Neural-network predictions for possibly hypothetical materials (not calculations)

Compound & Space group & System & Method & Remark & Acceptor level (-1/0) above E$_{v}$ [eV] \\
\hline
ZnSiP$_{2}$ & I-42d & gallium substituting for silicon & ML-DD-RSH-CAM & further charges may be stable & 0.04 \\
polar orthorhombic ZrO$_{2}$ & - & aluminum substituting for zirconium & ML-r2SCAN with HSE06 band edges & further charges may be stable & 1.09 \\
SrCa$_{2}$Pb$_{4}$S$_{7}$ & P1 & lithium substituting for calcium & ML-r2SCAN+rVV10 with HSE06 band edges & further charges may be stable & 0.00 \\
CsGdCdTe$_{3}$ & Cmcm & cadmium antisite on the gadolinium site & ML-r2SCAN+rVV10 with HSE06 band edges & further charges may be stable & 0.41 \\